Predictions of a model fitted to DFT for real and hypothetical materials (not calculations).

Compound; Symmetry; System; Functional; Result
Pb3Pd12Ti; P4/mmm; (001) slab; ML-r2SCAN; H adsorption energy (r2SCAN) -0.53 eV
AlBi8Lu7O32; C2; -; ML-r2SCAN; r2SCAN-BTE orientationally averaged lattice thermal conductivity at room temperature in the isotopically pure limit 3.5 W m⁻¹ K⁻¹
In4MgN8Si2Zn; Pm; -; ML-r2SCANh; high-frequency relative permittivity 5.29
As13GaRe6; R3m; -; ML-r2SCAN; r2SCAN-BTE orientationally averaged lattice thermal conductivity at room temperature in the isotopically pure limit 12.5 W m⁻¹ K⁻¹